Predictions of a model fitted to DFT for materials that may not exist.

When Sb$_3$Pt$_5$(2 0 1) surface in Cmmm, No. 65 is calculated with ML-r²SCAN, the vacuum work function is 4.65 eV.
We ran ML-r²SCAN on Cr$_4$BAu$_4$C(1 0 2) surface in I4/mmm, No. 139 and found that its vacuum work function is 4.53 eV.
When YScRuAg(1 0 2) surface in P4mm, No. 99 is calculated with ML-r²SCAN, the vacuum work function is 3.48 eV.
When Nb$_8$ReMoRu$_2$(1 1 0) surface in P4mm, No. 99 is calculated with ML-r²SCAN, the vacuum work function is 4.45 eV.
We ran ML-r²SCAN on the (110) surface of TiGa2N in I4/mmm and found that its vacuum work function is 3.86 eV.
We ran ML-r²SCAN on GaSnBi(11-20) surface in R3m, No. 160 and found that its vacuum work function is 4.17 eV.
When MnCo$_2$Ge(1 1 1) surface in P4/mmm, No. 123 is calculated with ML-r²SCAN, the vacuum work function is 4.59 eV.
When TaSb$_2$Se$_3$(3 1 1) surface in Fm-3m, No. 225 is calculated with ML-r²SCAN, the vacuum work function is 4.55 eV.
We ran ML-r²SCAN on the (11-20) surface of Mo7Ge in R-3m and found that its vacuum work function is 4.54 eV.
We ran ML-GGA-PBEsol on InFe$_3$GeOs$_3$(10-11) surface in P6$_3$/mmc, No. 194 and found that its vacuum work function is 4.61 eV.
We ran ML-r²SCAN on Sc$_2$TiMo$_2$C$_5$(0 3 1) surface in Pmm2, No. 25 and found that its vacuum work function is 3.76 eV.
We ran ML-r2SCAN+rVV10 on YAgBi$_2$(1 1 1) surface in P4/nmm, No. 129 and found that its vacuum work function is 4.12 eV.
We ran ML-r²SCAN on Sc$_4$SnN$_3$(21-30) surface in P6$_3$/mmc, No. 194 and found that its vacuum work function is 2.90 eV.
We ran ML-r²SCAN on Ba$_3$Hf$_3$Sc$_2$Cu$_6$Pd$_4$(20-21) surface in P6/mmm, No. 191 and found that its vacuum work function is 3.00 eV.
When BaAg$_3$Mg$_3$(1 2 0) surface in Pmmn, No. 59 is calculated with ML-r²SCAN, the vacuum work function is 3.15 eV.
When Sr$_8$CuIn$_2$(1 3 1) surface in C2/m, No. 12 is calculated with ML-r2SCAN+rVV10, the vacuum work function is 2.74 eV.